Estimated by a model fitted to DFT

1. NdZn (110) (Pm-3m)/Pt5Se4 (001) (P2_1/c): estimated r²SCAN+rVV10 work of separation 2.46 J/m²
2. Th (110) (Fm-3m)/Ti5Se4 (100) (I4/m): estimated r²SCAN+rVV10 work of separation 1.94 J/m²
3. BaSnO3 (100) (Pm-3m)/CdSnP2 (100) (I-42d): estimated r²SCAN+rVV10 work of separation 0.95 J/m²
4. Hf2S (0001) (P6_3/mmc)/GdNbO4 (110) (C2/c): estimated r²SCAN+rVV10 (remark: this method failed a lab check: work of separation) work of separation 2.15 J/m²